# Surrogate-model predictions (not simulated directly)

Calculations on rubidium vacancy (V_{Rb}) diffusion in Rb3LuSb2O6 (space group P-3m1) (ion charge: 2, path: the easiest) with ML-HSE06 on a learned potential's paths yield a migration energy ΔE_m of 0.8 eV.
With ML-r2SCAN+rVV10 with HSE06 band edges, we obtain for the F_{Se} defect in AgInAl4Se8 (space group F-43m) (remark: further charges may be stable) a (+/0) charge transition level above the VBM of 1.2 eV.
Calculations on the (010) surface of K6Th3Si2Te15 (space group Fddd) with ML-r2SCAN+rVV10 yield a VBM depth below vacuum of 4.2 eV.
Calculations on Ta2Ni9Ag (space group C2221) with ML-r2SCAN yield a formation energy of -0.2 eV/atom.